| Formula | Symmetry | Functional | Result |
|---|---|---|---|
| Nb3VP4O20 | P42/mbc | ML-r²SCAN | electronic dielectric permittivity ε$_{el}$ (r2SCAN meta-GGA) 3.8 |
| monoclinic magnesium niobium oxide (Mg$_2$Nb$_2$O$_7$) | Cc, No. 9 | ML-r²SCAN | electronic dielectric permittivity ε$_{el}$ (r2SCAN meta-GGA) 4.4 |
| Ac9Y3ScAl3S24 | Cmc21 | ML-HSE | high-frequency dielectric constant 5.5 |
| tetragonal aluminum oxide (AlO) | P4$_1$2$_1$2, No. 92 | ML-r²SCAN | high-frequency dielectric constant 3.3 |
| monoclinic C$_7$H$_6$CdN$_4$S$_2$ | P2$_1$/c, No. 14 | ML-r²SCAN | electronic dielectric permittivity ε$_{el}$ (r2SCAN meta-GGA) 3.1 |
| Zn3In2(PO4)4 | P21/c | ML-HSE | high-frequency dielectric constant 2.9 |
| rhombohedral Ca$_2$SbI | R$\bar{3}$m, No. 166 | ML-r²SCAN and r²SCAN+rVV10 | high-frequency dielectric constant 6.1 |
| orthorhombic neodymium indium bismuth selenide (Nd$_6$InBiSe$_{12}$) | P2$_1$2$_1$2, No. 18 | ML-r²SCAN | electronic dielectric permittivity ε$_{el}$ (r2SCAN meta-GGA) 9 |
| monoclinic intermetallic FrPbBi | C2/c, No. 15 | ML-r²SCAN | electronic dielectric permittivity ε$_{el}$ (r2SCAN meta-GGA) 12 |
| Ba2GdCu2GaO7 | Ima2 | ML-HSE | high-frequency dielectric constant 4.4 |
| AgMgGaTe3 | C2221 | ML-r²SCAN | electronic dielectric permittivity ε$_{el}$ (r2SCAN meta-GGA) 7.6 |
| hexagonal MgAl$_9$ZrO$_{18}$B | P6$_3$/m, No. 176 | ML-r²SCAN | high-frequency dielectric constant 3.2 |
| orthorhombic Ta$_2$Zr$_3$N$_3$F$_{13}$ | Pbam, No. 55 | ML-r²SCAN | electronic dielectric permittivity ε$_{el}$ (r2SCAN meta-GGA) 3.2 |
| hexagonal magnesium chromium nitride (Mg$_6$CrN$_5$) | P6$_3$/mcm, No. 193 | ML-HSE | high-frequency dielectric constant 5.2 |
| NdTeO3Br | P4/nmm | ML-r²SCAN | high-frequency dielectric constant 5.3 |
| cubic In$_{14}$Mg$_7$NaNO$_{31}$ | Fd$\bar{3}$m, No. 227 | ML-r²SCAN | high-frequency dielectric constant 3.7 |